Machine-learning estimates for materials that may not exist (not simulated directly)

Compound; Symmetry; Functional; Sunlight absorbed by an opaque piece [%]
tetragonal TbRhSi₃; I4mm; ML-r²SCAN; 42.3